Rough figures, taken from calculations and perturbed at random

| compound | symmetry | system | functional | remark | result |
|---|---|---|---|---|---|
| 2H-molybdenum disulphide | - | niobium atom occupying a molybdenum lattice site complexed with a chlorine atom occupying a sulfur lattice site | approximate HSE06 hybrid DFT | - | binding energy (positive if they attract) (Fermi level at the conduction band's bottom) 0.07 eV |
| baddeleyite-type hafnia | - | niobium atom occupying a hafnium lattice site complexed with a calcium atom occupying a hafnium lattice site | approximate HSE06 hybrid DFT | the host may rearrange around Ca_Hf(0) | binding energy (positive if they attract) (between neutral defects) 2.23 eV |
| CuAu-I ordered In0.5Ga0.5As | - | hydrogen in an interstitial position complexed with a beryllium atom occupying a gallium lattice site, chemically ordered alloy | approximate HSE06 hybrid DFT | - | binding energy (positive if they attract) (Be_Ga(-1) + H_i(+1) → Be_Ga–H_i(0)) 0.48 eV |
| wurtzite ZnO | P63mc | Cu on Zn's site next to Si on Zn's site | approximate HSE06 hybrid DFT | - | binding energy (positive if they attract) (between neutral defects) 0.55 eV |
| 4H-SiC | P63mc | Ti on Si's site next to interstitial N | approximate HSE06 hybrid DFT | Ti_Si–N_i can rearrange into a lower defect; N_i can rearrange into a lower defect | binding energy (positive if they attract) (Fermi level at the conduction band's bottom) 1.8 eV |
| copper(I) oxide | Pn-3m | missing oxygen atom complexed with a magnesium atom occupying a copper lattice site | approximate HSE06 hybrid DFT | Mg_Cu–v_O(0) has rearranged away from the named sites | binding energy (positive if they attract) (Mg_Cu(0) + v_O(0) → Mg_Cu–v_O(0)) 0.32 eV |
| zinc-blende boron nitride | - | magnesium atom occupying a boron lattice site complexed with a carbon atom occupying a boron lattice site | approximate HSE06 hybrid DFT | - | binding energy (positive if they attract) (between neutral defects) 5.84 eV |
| diamond (carbon) | - | hydrogen in an interstitial position complexed with substitutional magnesium | approximate HSE06 hybrid DFT | - | binding energy (positive if they attract) (Mg_C(0) + H_i(+1) → Mg_C–H_i(+1)) 3.57 eV |
| w-aluminum nitride | - | silicon atom occupying an aluminum lattice site complexed with a sulfur atom occupying a nitrogen lattice site | approximate HSE06 hybrid DFT | - | binding energy (positive if they attract) (between neutral defects) 1.88 eV |
| alpha-quartz silicon dioxide | P3_221 | copper in an interstitial position complexed with a hafnium atom occupying a silicon lattice site | approximate HSE06 hybrid DFT | the host may rearrange around Hf_Si–Cu_i(-1); the host may rearrange around Cu_i(-1) | binding energy (positive if they attract) (Hf_Si(0) + Cu_i(-1) → Hf_Si–Cu_i(-1)) 0.93 eV |
| alpha-SnO | P4/nmm | K on Sn's site next to Na on Sn's site | approximate HSE06 hybrid DFT | - | binding energy (positive if they attract) (between neutral defects) -0.4 eV |
| sinoite (disilicon dinitride oxide) | - | oxygen on the nitrogen site complexed with a carbon atom occupying a nitrogen lattice site | approximate HSE06 hybrid DFT | - | binding energy (positive if they attract) (C_N(-1) + O_N(-1) → C_N–O_N(-2)) -0.4 eV |
| monoclinic gallium(III) oxide | - | sulfur atom occupying an oxygen lattice site complexed with a magnesium atom occupying a gallium lattice site | approximate HSE06 hybrid DFT | - | binding energy (positive if they attract) (Fermi level at mid-gap) -0.15 eV |
| zinc-blende boron arsenide | - | missing arsenic atom complexed with a silicon atom occupying an arsenic lattice site | approximate HSE06 hybrid DFT | Si_As–v_As(0) can rearrange into a lower defect; v_As(+1) can rearrange into a lower defect | binding energy (positive if they attract) (Fermi level at the valence band's top) 0.74 eV |
| monoclinic ZrO2 | P21/c | Ga on Zr's site next to N on O's site | approximate HSE06 hybrid DFT | - | binding energy (positive if they attract) (between neutral defects) 2.39 eV |
| zinc-blende aluminum arsenide | F-43m | hydrogen in an interstitial position complexed with a silicon atom occupying an aluminum lattice site | approximate HSE06 hybrid DFT | - | binding energy (positive if they attract) (between neutral defects) 2.69 eV |
| bixbyite yttria | - | silicon atom occupying an yttrium lattice site complexed with an aluminum atom occupying an yttrium lattice site | approximate HSE06 hybrid DFT | - | binding energy (positive if they attract) (Al_Y(0) + Si_Y(+1) → Al_Y–Si_Y(+1)) 0.58 eV |
| diamond cubic silicon | - | substitutional selenium complexed with substitutional boron | approximate HSE06 hybrid DFT | - | binding energy (positive if they attract) (Fermi level at the valence band's top) 0.49 eV |
| HfZrO4 | Pc | Si on Hf's site next to Si on Hf's site, an ordered alloy | approximate HSE06 hybrid DFT | some electrons of Si_Hf–Si_Hf(-2) may be the host's own | binding energy (positive if they attract) (Si_Hf(-1) + Si_Hf(-1) → Si_Hf–Si_Hf(-2)) 1.32 eV |
| alpha-aluminum oxide | - | lanthanum atom occupying an aluminum lattice site complexed with a carbon atom occupying an aluminum lattice site | approximate HSE06 hybrid DFT | - | binding energy (positive if they attract) (C_Al(+1) + La_Al(+1) → C_Al–La_Al(+2)) 1.41 eV |
| zinc-blende SiGe | F-43m | B on Ge's site next to C on Si's site, an ordered alloy | approximate HSE06 hybrid DFT | B_Ge–C_Si(-1) can rearrange into a lower defect; C_Si(0) can rearrange into a lower defect | binding energy (positive if they attract) (Fermi level at the valence band's top) -0.56 eV |
| IGZO | P2/m | missing indium atom complexed with a magnesium atom occupying a zinc lattice site, chemically ordered alloy | approximate HSE06 hybrid DFT | the host may rearrange around Mg_Zn–v_In(0); Mg_Zn–v_In can rearrange into a lower defect; the host may rearrange around v_In(0) | binding energy (positive if they attract) (between neutral defects) -0.51 eV |
| cubic gallium(III) phosphide | - | missing phosphorus atom complexed with an oxygen atom occupying a phosphorus lattice site | approximate HSE06 hybrid DFT | the host may rearrange around O_P–v_P(0); O_P–v_P can rearrange into a lower defect; v_P can rearrange into a lower defect | binding energy (positive if they attract) (between neutral defects) 1.12 eV |
| zinc-blende gallium(III) arsenide | - | zinc atom occupying a gallium lattice site complexed with a silicon atom occupying an arsenic lattice site | approximate HSE06 hybrid DFT | - | binding energy (positive if they attract) (Fermi level at the conduction band's bottom) -0.66 eV |
| rhombohedral perovskite LAO | - | nitrogen atom occupying an oxygen lattice site complexed with a calcium atom occupying a lanthanum lattice site | approximate HSE06 hybrid DFT | Ca_La–N_O(+6) may not be converged | binding energy (positive if they attract) (Ca_La(+1) + N_O(+4) + h⁺ → Ca_La–N_O(+6)) 2.11 eV |
| HfSiO4 | I41/amd | B on Si's site next to N on O's site | approximate HSE06 hybrid DFT | - | binding energy (positive if they attract) (B_Si(-1) + N_O(0) → B_Si–N_O(-1)) 0.16 eV |
| rutile GeO2 | P42/mnm | Al on Ge's site next to N on O's site | approximate HSE06 hybrid DFT | - | binding energy (positive if they attract) (between neutral defects) -0.01 eV |
| bixbyite indium(III) oxide | Ia-3 | zinc atom occupying an indium lattice site complexed with a magnesium atom occupying an indium lattice site | approximate HSE06 hybrid DFT | - | binding energy (positive if they attract) (Fermi level at mid-gap) 1 eV |